# Surrogate-model predictions for real and hypothetical materials

[ML-r2SCAN meta-GGA] Mg-Pd-Rh compound Mg4PdRh3 in P4/mmm: reflectance at 450 nm = 53.7 %